Estimates, from a fitted model

# ML-estimated band gap [eV]; ML-estimated bulk modulus [GPa]
Li2PHO4 [No. 151] = 7.76, 42
Cu1.8Ni0.2O = 2.41, 120
Li2Al2GeSe6 = 2.82, 31
RbPB2O6 = 7.62, 52
WS1.92O0.08 [No. 160] = 2.10, 59
Rb4K9(BiS3)4 = 2.20, 17
CeDySn3S6 = 1.06, 51
Na3Nb3MoSe2O16 = 3.34, 51
CuZnCr3.8Nb0.2S8 = 1.30, 90
EuMg2Bi1.97As0.03 = 0.28, 35
GdAsH2O5 = 5.44, 80
Mg1.9Zn0.1AgInS4 = 2.80, 58
SnSe0.3S0.7 = 1.02, 36
CuP0.8As1.2O4 = 2.70, 34
CuGeCd3O6 = 2.64, 120
Na6ZnMn2V2O13 = 2.06, 78
Cs2ReH9 = 5.07, 13
Te0.26Se0.74 [P1] = 1.37, 17
RbMn(SbO2)3 = 2.58, 36
Ru0.9Ir0.1O2 = 0.56, 280
Sr3Hg3Sn4PbS14 = 2.18, 37
KDy2AlZn2O7 = 4.41, 120
GeI3 = 2.69, 9
Mg7Ge2H6O14 = 5.68, 100